Rough figures, taken from calculations and perturbed at random.

We report the approximate DFT (r2SCAN) migration barrier (in all three dimensions) for diffusion of the Mo_Ti-V_Ti complex in C54 titanium disilicide (No. 70) (remark: In r2SCAN the search met a form with two or more host atoms on other elements' sites, 1.2 eV under the path's top) as 4.9 eV.
For a system consisting of Ti interstitial migration in zincblende boron monoarsenide (No. 216, charge state +1, unpaired electrons: 3) (remark: If the spin changes on the way, to 1 unpaired electrons, the barrier in r2SCAN could be as low as 2.75 eV; If the spin changes on the way, to 1 unpaired electrons, the barrier in HSE06 could be as low as 2.76 eV), the approximate hybrid DFT (HSE06) migration barrier (in all three dimensions) is about 3.00 eV.
Estimated migration barrier (along [0 0 1]) for Be interstitial migration in orthorhombic disilicon dinitride oxide (No. 36, charge state +2) (approximate hybrid DFT (HSE06)): 1.15 eV.
Question: For S migration by the vacancy mechanism in BAs (F-43m, zinc-blende, on As's site, paired with a vacancy of As, charge 0) (remark: In r2SCAN the search met a form with two or more host atoms on other elements' sites, 4.0 eV under the path's top; The program warned of excitonic_instability at the lowest form or on the highest hop, so an electronic state may not be the lowest; At the highest saddle the closed shell isn't the lowest electronic state), what is the migration barrier (in all three dimensions) in approximate hybrid DFT (HSE06)? Answer: 6.53 eV.
